{"formula": "Ce2MgNiO6", "sg": "R3", "xc": "ML-r2SCAN", "predicted VBM–CBM gap [eV]": 1.52}